Q: What does ML-r2SCAN meta-GGA give for MgPtAl3 (P1)?
A: The universal anisotropy index is 1.06.

Q: What does ML-r²SCAN+U give for AgRe(TeO4)2 (C2/m)?
A: The universal anisotropy index is 2.9.

Q: What does ML-r2SCAN meta-GGA give for La2Rh3Ir (R-3m)?
A: The universal anisotropy index is 0.38.

Task: estimate the ML-r²SCAN+rVV10 result for La2PtAuAs2 (P-6m2).
Answer: universal anisotropy index 0.29

Q: What does ML-r2SCAN meta-GGA give for In3 Rh2 Sb1 (I-4m2, tetragonal)?
A: The universal anisotropy index is 0.37.

Task: estimate the ML-r2SCAN meta-GGA result for Ag1 Ir6 Ni1 (P4/mmm, tetragonal).
Answer: universal anisotropy index 0.43

Task: estimate the ML-r2SCAN meta-GGA result for Al3 Mn1 Pt12 (P4/mmm, tetragonal).
Answer: universal anisotropy index 0.31

Q: What does ML-r2SCAN meta-GGA give for Zr6IrGa2 (P-62m)?
A: The universal anisotropy index is 0.115.

Q: What does ML-r²SCAN+U give for Cr1 Mg6 O8 Ta1 (P4/mmm, tetragonal)?
A: The universal anisotropy index is 0.254.

Task: estimate the ML-r2SCAN meta-GGA result for Mg4Rh3N (I4/mmm).
Answer: universal anisotropy index 0.36

Q: What does ML-r2SCAN meta-GGA give for Hf4 Ir1 Ni1 (I422, tetragonal)?
A: The universal anisotropy index is 2.46.

Task: estimate the ML-r2SCAN meta-GGA result for Ag1 Mg1 Ta1 (Cmcm, orthorhombic).
Answer: universal anisotropy index 1.23

Q: What does ML-r²SCAN+rVV10 give for As2 Ba2 O8 Sr1 (P-4, tetragonal)?
A: The universal anisotropy index is 0.41.

Q: What does ML-r2SCAN meta-GGA give for Ta1 Ti1 W6 (Cmmm, orthorhombic)?
A: The universal anisotropy index is 0.114.

Q: What does ML-r²SCAN+rVV10 give for Bi3 Se2 Te2 (C2/m, monoclinic)?
A: The universal anisotropy index is 3.3.

Task: estimate the ML-r²SCAN+rVV10 result for Br4 F4 H28 La18 O10 S2 Zn1 (P-1, triclinic).
Answer: universal anisotropy index 0.57

Q: What does ML-r2SCAN meta-GGA give for Ge2 N1 Ni2 Si1 Y2 (Pmmm, orthorhombic)?
A: The universal anisotropy index is 0.181.

Q: What does ML-r2SCAN meta-GGA give for Mn2Cu3Rh3 (Pmmm)?
A: The universal anisotropy index is 1.69.

Q: What does ML-r2SCAN meta-GGA give for B3 N3 Ti10 Y4 (P-4m2, tetragonal)?
A: The universal anisotropy index is 0.266.

Q: What does ML-r2SCAN meta-GGA give for Bi1 Pt6 Zn1 (Fm-3m, cubic)?
A: The universal anisotropy index is 0.255.

Q: What does ML-r2SCAN meta-GGA give for In2 Pt1 S4 (I-4, tetragonal)?
A: The universal anisotropy index is 2.76.

Q: What does ML-r2SCAN meta-GGA give for Ag6 Al2 Ca1 (P4/mmm, tetragonal)?
A: The universal anisotropy index is 2.73.

Q: What does ML-r2SCAN meta-GGA give for Ca1 Cu2 Sc3 (P-3m1, trigonal)?
A: The universal anisotropy index is 0.56.

Q: What does ML-r2SCAN meta-GGA give for Y3RhCo2Pt3 (P-62m)?
A: The universal anisotropy index is 0.240.

Q: What does ML-r2SCAN meta-GGA give for HfZrNi5P (P4/mmm)?
A: The universal anisotropy index is 0.34.

Task: estimate the ML-r2SCAN meta-GGA result for Ga21 Ge3 Mn26 Rh6 (I4/mmm, tetragonal).
Answer: universal anisotropy index 0.74

Q: What does ML-r2SCAN meta-GGA give for Cu4GeSi (P4/mmm)?
A: The universal anisotropy index is 3.2.

Q: What does ML-r2SCAN meta-GGA give for PdGa7GeO8 (F-43m)?
A: The universal anisotropy index is 0.50.

Q: What does ML-r2SCAN meta-GGA give for Au1 Rh1 V6 (Pm-3, cubic)?
A: The universal anisotropy index is 0.33.

Task: estimate the ML-r2SCAN meta-GGA result for Co2 Fe1 Ga3 (Pmma, orthorhombic).
Answer: universal anisotropy index 0.64

Task: estimate the ML-r2SCAN meta-GGA result for Ca2AgAu (Amm2).
Answer: universal anisotropy index 0.39

Task: estimate the ML-r2SCAN meta-GGA result for Au1 Ni1 V6 (Fmmm, orthorhombic).
Answer: universal anisotropy index 0.58